Read every value below as a machine-learned estimate of what the stated method would give, not as a calculation or measurement. Some random noise has been added.

In ML-predicted r2SCAN+rVV10, the relaxed separation work (lower of the values for leaving the impurity on the film or on the substrate) associated with Ru(0001) on SrF2(111) (fluorite structure) with F impurities at 1.0e15 cm⁻² where the two meet (remark: this method failed a lab check: a work of adhesion's change between two substrates) is 0.9 J/m2.
The entry for Sb on a host lattice site at the interface between Ni3Ge (Cu3Au type) and Ge(001) (remark: an idealized interface) records the ML-predicted r2SCAN bulk-to-interface segregation energy as about -1.17 eV.
Property: pair binding energy (neutral charge states, negative if unbound); system: Al at a site normally held by Sn next to the Co_i defect in litharge-type SnO; ML-predicted HSE06 value: 0.57 eV.
Here the segregation energy (negative when the best interface site is more stable than a site inside the semiconductor) for an extra Pt atom between lattice sites at the Si(001) face beneath a layer of BaGe (remark: an idealized interface) is given by ML-predicted r2SCAN as about -2.53 eV.
For reference, the ML-predicted HSE06 neutral-pair binding energy (positive when the pair is more stable than its separate neutral parts) for the first-neighbour pair formed by substitutional Ni on the Si site and Ni occupying one Si site in SiGe (F-43m) is 0.1 eV.
The segregation energy (energy change on moving the dopant from inside the semiconductor to its most stable interface site) that ML-predicted r2SCAN assigns to a single Na interstitial at the Ca2In/Ge(110) interface (remark: an idealized interface) is -0.4 eV.
Estimated work of adhesion (energy per area to part the interface into relaxed surfaces, leaving the impurity where the energy is lower) for the interface between Ni(111) and ZrO2(111) (baddeleyite structure) containing H at 9.1 atoms per nm² (remark: not checked against measurements) (ML-predicted r2SCAN): about 0.3 J/m2.
Method: ML-predicted r2SCAN; property: relaxed work of adhesion; structure: Tl(0001) deposited over S at 1.50 monolayer coverage on ZrO2(-111) (baddeleyite structure) (remark: not checked against measurements); value: 0.0 J/m².
Evaluating the neutral-state binding energy for a pair of adjacent defects in β-Si3N4 comprising the Fe interstitial and Pt at an interstitial site with ML-predicted HSE06 gives about 1.7 eV.
